Crystal	Space group	Case	Theory	Remark	Result
MgZrN2	No. 141	oxygen atom occupying a nitrogen lattice site	ML-HSE06 hybrid DFT	further charges may be stable	(0/+1) defect level above the top of the valence band 1.58 eV
Co2TcTe4	No. 12	-	ML-r2SCAN+rVV10	-	estimated E_gap 0.00 eV